Estimates for ideal, clean interfaces

* YF₃(010) with an Os(101̄0) overlayer: ML-r2SCAN+rVV10 (remark: this method failed a lab check: work of separation) separation work 0.5 J m⁻²
* Pnma Pd3B(001) on Pm-3m MgPd(110): ML-r2SCAN+rVV10 separation work 3 J m⁻²
* YCo₅(0001) with a ZrRh₃(111) overlayer: ML-r2SCAN+rVV10 separation work 4.3 J m⁻²
* Pm-3m YbHg(110) on Pnnm RuSb2(010): ML-r2SCAN+rVV10 (remark: this method failed a lab check: work of separation) separation work 1.7 J m⁻²
* PtP₂(100) with an In(101) overlayer: ML-r2SCAN+rVV10 (remark: this method failed a lab check: work of separation) separation work 1.6 J m⁻²
* P-3m1 Ac2O3(01-11) on R-3m NaInSe2(01-12): ML-r2SCAN+rVV10 separation work 1 J m⁻²
* RuSi(100) with a TaTe₄(100) overlayer: ML-r2SCAN+rVV10 (remark: this method failed a lab check: work of separation) separation work 1.4 J m⁻²
* Ta(100) with a CuAu₃(110) overlayer: ML-r2SCAN+rVV10 separation work 4.5 J m⁻²